Estimates from a network trained on simulations for materials that may not exist.

compound  symmetry  case  theory  remark  acceptor level (0/1−) above Ev [eV]
LiTaWN4  P-1  Ni on Li's site  ML-HSE06  further charges may be stable  2.42
CuSn2InSe4  I-42m  Cu vacancy  ML-r2SCAN with HSE06 band edges  further charges may be stable  0.00
Ba3Sr3Sb2N2  P63/mmc  K on Ba's site  ML-HSE06  further charges may be stable  0.00
FeSi2  Cmce  N on Si's site  ML-r2SCAN with HSE06 band edges  further charges may be stable  0.83
Mg9Ti4Zn3Cd4N16  P21/m  Fe on Zn's site  ML-r2SCAN with HSE06 band edges  further charges may be stable  2.47
Tl₂InPd₆Au₃S₁₂  No. 121  Mg_{In}  ML-r2SCAN with HSE06 band edges  further charges may be stable  0.02
HfO₂  No. 62  Cr_{Hf}  ML-r2SCAN with HSE06 band edges  further charges may be stable  1.66
SrMoO₄  No. 14  N_{O}  ML-r2SCAN with HSE06 band edges  further charges may be stable  2.56
Mg3TeSe2  Cc  Li on Mg's site  ML-DD-RSH-CAM  further charges may be stable  1.12
SrZnAsF  No. 129  Be_{Sr}  ML-r2SCAN with HSE06 band edges  further charges may be stable  1.16
BaNi₂GeSe₄  No. 152  N_{Se}  ML-HSE06  further charges may be stable  0.50
ZnS2O5  Pbcn  N on O's site  ML-HSE06  further charges may be stable  1.43